Estimates from a network trained on simulations for real and hypothetical materials (not first-principles results)

1. CsBiMo2O8 (cesium bismuth molybdate) in P2/c: ML-HSE06 estimated fundamental gap including spin–orbit effects 3.72 eV
2. Ti6Mn16Ga7 in Fm-3m: ML-r2SCAN visible light transmittance of a 10 nm film 22.8 %
3. Zn5Te4S in P3m1: ML-r2SCAN k²_max (thickness-shear mode) 0.2 %
4. Zr4PtP in P4/mcc: ML-r2SCAN mean interband ε″ (800–2500 nm) 46.8
5. Cu3ZnO4 in P-4m2: ML-r2SCAN mean atomic volume 10.9 Å3/atom
6. Ir3Os10Pd2O30 in Pnnm: ML-r2SCAN saturation magnetic polarisation J_s 0.005 T
7. BaCdGeSe4 in Ama2: ML-r2SCAN+rVV10 and r2SCAN max. piezo charge constant d (shear mode) 8.7 pC/N
8. BaMg3Pd in Pm-3m: ML-r2SCAN CIE 1976 lightness 75.6